# Machine-learning estimates

[ML-r²SCAN+rVV10 with HSE06 band edges] GaAs(111)B [F-43m] with a Zn2PN3(100) [Cmc21] overlayer: valence band step from GaAs to Zn2PN3 = -1.3 eV